compound	symmetry	method	remark	result
(10-11) trigonal Ba3Fe2AlO9 surface	P-3m1, No. 164	ML-r2SCAN meta-GGA	-	γ_surf 0.83 J/m^2
monoclinic AgInO(AsO4)	C2/c, No. 15	ML-r2SCAN meta-GGA	without LO-TO splitting	ω_max(Γ) 853 cm-1